Neural-network predictions for possibly hypothetical materials.

Calculations on amorphous Ge21As23Nb56 with ML-r2SCAN+rVV10 (remark: a learned potential made the glass) yield a tensile modulus of 131 GPa.